Estimates, from a fitted model

Columns: ML-estimated bulk modulus B [GPa]; ML-estimated linear thermal expansion coefficient [10⁻⁶/K]
Hf(SO4)2 (P213, No. 198): 90 4.5
Zr1.61Ni2Sn1.39: 140 11.0
SbGeBr (P3m1, No. 156): 24 18.7
Y3O2I3: 37 18.4
Ca0.98Fe0.02O: 120 12.8
BaNaF3: 55 27.8
LaFeAsO0.89F0.11: 90 14.1
Tm3NbO7: 140 9.3